Estimates, from a fitted model

Each compound, then its ML-estimated Debye temperature [K]
K0.855Tl0.095Ni1.86Se2 = 194
Sc2IrSn = 279
TiSeAs = 388
Mn6S9Sn5Se2 = 245
Ni6Cr6N (Fd-3m) = 494
CaCo (Pm-3m) = 249
Ba2Ca2Ni(SO)2 = 288
Ca0.6Sr0.4O = 527
Mn2CN = 574
Fe0.6Ta0.4 = 389
Ni0.756GeRh0.324 = 363
La3Ti6Te2S3 = 286